amorphous In72Ga14Sn8P6 oxide by ML-r2SCAN+rVV10 (remark: a learned potential made the glass) -> Young's modulus 106 GPa
amorphous Si48Ba34Zr18 oxynitride with 14% N by ML-r2SCAN+rVV10 (remark: a learned potential made the glass) -> Young's modulus 68 GPa
melt-quenched amorphous Ni71Ti19B10 by ML-DFT-r2SCAN (remark: a learned potential made the glass; the modulus is about 15% above a fully relaxed glass's) -> Young's modulus 132 GPa
amorphous Si42Mo36Ni22 oxynitride with 30% N by ML-r2SCAN+rVV10 (remark: a learned potential made the glass) -> Young's modulus 101 GPa
glassy 18.2In2O3-16.9Ga2O3-33.8SiO2-31.1SnO2 (mol%) by ML-r2SCAN+rVV10 (remark: a learned potential made the glass) -> Young's modulus 100 GPa
glassy Ga13Sb55Te32 by ML-r2SCAN+rVV10 (remark: a learned potential made the glass) -> Young's modulus 29 GPa
glassy 30.3In2O3-59.2HfO2-10.6Ga2O3 (mol%) by ML-r2SCAN+rVV10 (remark: a learned potential made the glass) -> Young's modulus 123 GPa
glassy 73.4CaO-15.8Li2O-10.8P2O5 (mol%) by ML-r2SCAN+rVV10 (remark: a learned potential made the glass) -> Young's modulus 71 GPa
amorphous Cr91Ge6Ti3 oxide by ML-r2SCAN+rVV10 (remark: a learned potential made the glass) -> Young's modulus 43 GPa
glassy Ag20Se61S19 by ML-r2SCAN+rVV10 (remark: a learned potential made the glass) -> Young's modulus 23 GPa
glassy 41.6Ta2O5-18.4In2O3-20.8SnO2-19.2WO3 (mol%) by ML-r2SCAN+rVV10 (remark: a learned potential made the glass) -> Young's modulus 89 GPa
glassy 56SiO2·39TeO2·5TiO2 by ML-r2SCAN+rVV10 (remark: a learned potential made the glass) -> Young's modulus 55 GPa